Estimated by a model fitted to DFT

| Formula | Space group | Case | Method | Remark | Result |
|---|---|---|---|---|---|
| diamond cubic Si | - | Cr at an interstitial site directly beside Sb at a site normally held by Si | ML-HSE06 | - | charge-conserving binding energy for Sb_Si(+1) + Cr_i(+1) → Sb_Si–Cr_i(+2) -0.36 eV |
| α-GaN | - | S_N substitutional defect paired with one Cl atom in place of a host N atom at nearest-neighbour distance | ML-estimated HSE06 | - | binding energy (positive if they attract) (Fermi level at mid-gap) -0.86 eV |
| zinc-blende GaAs | - | extra, interstitial C atom beside S substituting for As | ML-estimated HSE06 | shallow levels aren't counted | E(0/-1) − E_VBM 1.17 eV |
| 3C-SiC | - | +2 state of interstitially diffusing Ni | surrogate HSE06 | - | rate-limiting migration barrier 2.81 eV |
| alpha-quartz GeO2 | - | Sr_Ge-H_i pair | ML-estimated HSE06 | shallow levels aren't counted | thermodynamic +1/0 level above the valence band 1.63 eV |
| tetragonal SrTiO3 | - | Ge_Sr-V_Sr pair | estimated HSE06 | shallow levels aren't counted | energy of the 0/-2 transition above the valence band top 2.41 eV |
| bulk 2H-MoS2 | - | nearest-neighbour pair of Lu substituting for Mo and one N atom in an interstitial position | ML-estimated HSE06 | - | binding energy (positive if they attract) (between neutral defects) 1.49 eV |
| bixbyite In2O3 | Ia-3 | interstitial Cr next to interstitial vanadium (V, which isn't a vacancy) | ML-predicted DFT-HSE06 | - | pairing energy for (Cr$_\text{i}$–vanadium$_\text{i}$)$^{6+}$ formed from Cr$_\text{i}^{3+}$ + vanadium$_\text{i}^{3+}$ (> 0 is attractive) -2.18 eV |
| 2H-WS2 | - | Nb_W-S_W pair | surrogate HSE06 | - | fixed-charge binding energy (q = -2) -0.32 eV |
| cubic BN | - | Mg_B-V_B complex | ML-HSE06 | shallow levels aren't counted | ε(-2/-3) referenced to the valence band edge 3.61 eV |
| HfZrO4 | Pc | Al on Zr's site next to Si on Zr's site, an ordered alloy | ML-predicted HSE06 | shallow levels aren't counted | transition level above valence band (+2/+1) 0.57 eV |
| cuprite Cu2O | - | C_i defect immediately neighbouring a vacancy on the O sublattice | surrogate HSE06 | - | energy gain upon v_O(0) + C_i(0) → v_O–C_i(0) 1.07 eV |
| monoclinic HfO2 | - | Al_Hf-O_i pair | ML-predicted HSE06 | shallow levels aren't counted | transition level above valence band (+2/+1) 0.38 eV |
| zinc-blende ZnTe | - | single Zr atom replacing Zn directly beside the V_Zn defect | ML-predicted HSE06 | - | reaction energy gain for Zr_Zn(+2) + v_Zn(-2) → Zr_Zn–v_Zn(0) 1.34 eV |
| Si2N2O | Cmc21 | Li on Si's site next to Nb on Si's site | ML-predicted HSE06 | shallow levels aren't counted | energy of the -1/-2 transition above the valence band top 2.49 eV |
| α-Al2O3 | - | F_O-O_i pair | ML-predicted HSE06 | shallow levels aren't counted | position of the +2/+1 level above the VBM 0.74 eV |
| BeO | - | S(i), q = +2, wurtzite | estimated r2SCAN | - | migration barrier 1.86 eV |
| monoclinic ZrO2 | P21/c | single Li interstitial paired with C occupying one O site at nearest-neighbour distance | ML-predicted HSE06 | - | binding energy (positive if they attract) (between neutral defects) 2.6 eV |
| Sc2O3 | - | Mo atom at an interstitial site, q = +2, bixbyite | ML-predicted r2SCAN | - | migration barrier 2.18 eV |
| α-quartz SiO2 | - | one P atom in place of a host Si atom next to a single Ca atom replacing Si | estimated HSE06 | - | binding energy (positive if they attract) (Ca_Si(-1) + P_Si(+1) → Ca_Si–P_Si(0)) 1.89 eV |
| wurtzite ZnO | - | Y-on-Zn substitution next to Na on the Zn sublattice | ML-predicted HSE06 | - | neutral binding energy 3.03 eV |
| AlAs | F-43m | Au migration by the interstitial mechanism, zinc-blende, charge +1 | surrogate HSE06 | - | kinetic barrier to long-range diffusion 0.4 eV |
| monoclinic Ga2O3 | - | Sn_Ga-Ga_i pair | ML-HSE06 | - | binding energy (positive if they attract) (between neutral defects) -0.23 eV |
| C | Fd-3m | Ge_C-Sr_C complex | ML-HSE06 | - | charge-neutral pair binding energy 2.11 eV |